Formula & Symmetry & Case & Theory & Remark & Result \\
\hline
Ca$_{15}$La$_3$Mn$_5$Ge$_{11}$(110) & No. 123 & - & ML-DFT (r2SCAN) & - & work function φ 2.74 eV \\
Pd8AgAs2 & Cm & (010) surface & ML-DFT (r2SCAN) & - & work function φ 4.76 eV \\
Sc$_2$Pt/AlGaN$_2$(10$\bar{1}$0) metal-semiconductor junction & - & - & ML-r2SCAN with HSE06 band edges & this method failed a lab check & barrier height Φ$_{Bn}$ 1.69 eV \\
Au$_3$Hg(11$\bar{2}$0) & No. 194 & - & ML-DFT (r2SCAN) & - & work function φ 4.77 eV \\
Na$_6$SrTe$_3$Cl$_{11}$ & No. 155 & Sr antisite on the Na site & ML-hybrid DFT (HSE06) & further charges may be stable & ε(0/-1) − E$_v$ 1.82 eV \\
Pd & Fm-3m & dilute Ru solute & ML-DFT (r2SCAN) & - & solution energy E$_{sol}$ (elemental solute reference) 0.49 eV \\
a-Ta$_{70}$Zr$_{22}$N$_8$ (at.%) & - & - & ML-DFT (r2SCAN) & a learned potential made the glass & mass density 13.34 g/cm³ \\
ScHf2B2N2 & P63/mmc & (10-10) surface & ML-DFT (r2SCAN) & - & work function φ 3.34 eV \\
a-As$_{21}$Te$_{14}$Se$_{65}$ (at.%) & - & - & ML-DFT (r2SCAN) & a learned potential made the glass & static dielectric constant ε$_0$ 13.5 \\
KLiNpTe$_3$ & No. 11 & - & ML-r2SCAN+rVV10 & - & conduction-band effective mass 9.8 m₀ \\
Zr3Fe2Pd & P4/mmm & - & ML-DFT (PBEsol) & - & room-temperature resistivity 27.7 uOhm cm \\
amorphous As29Sb16Te25Se30 & - & - & ML-r2SCAN with HSE06's shift & a learned potential made the glass; this method failed a lab check & predicted E$_g$ (Tauc) 0.98 eV \\
Sr$_2$GaCr$_3$O$_8$ & No. 123 & - & ML-r2SCAN+U & - & hole effective mass 3.3 m₀ \\
Ca$_4$ZrTiO$_8$ & No. 146 & - & ML-DFT (r2SCAN) & - & static relative permittivity 18.8 \\
film of CaTe(100) on AlN(10$\bar{1}$0) & - & - & ML-r2SCAN+rVV10 & this method failed a lab check & work of interfacial separation 0.79 J/m2 \\
Mg$_4$BeS$_5$(203) & No. 10 & - & ML-r2SCAN+rVV10 & - & ionization potential 5.78 eV \\
ErV$_6$Sn$_6$ & No. 12 & - & ML-DFT (r2SCAN) & - & K$_0$ 105 GPa \\
La$_3$Sn$_2$Ge$_2$ & No. 71 & - & ML-DFT (r2SCAN) & - & room-temperature resistivity 73 uOhm cm \\
Bi$_3$Nb gate on a-SiO$_2$ & - & - & ML-DFT (r2SCAN) & a learned potential made the glass; this method failed a lab check & eWF 4.10 eV \\
crystalline PdZrC$_2$ gate on a-Al$_2$O$_3$, with 4.5 interfacial O atoms per nm² & - & - & ML-DFT (r2SCAN) & a learned potential made the glass; this method failed a lab check & eWF 4.14 eV \\
Zr$_3$GeC$_2$ & No. 194 & - & ML-DFT (PBEsol) & - & elastic shear modulus 117 GPa \\
InGe & Fm-3m & neutral Ge vacancy, Ge-rich & ML-DFT (r2SCAN) & - & ΔE$_f$ 0.16 eV \\
fcc Al & - & Ge in dilute solid solution & ML-DFT (r2SCAN) & - & solution energy E$_{sol}$ (elemental solute reference) 0.68 eV \\
In$_{15}$SnO$_{24}$(10$\bar{1}$4) & No. 148 & - & ML-DFT (r2SCAN) & - & γ$_{surf}$ 1.02 J/m2 \\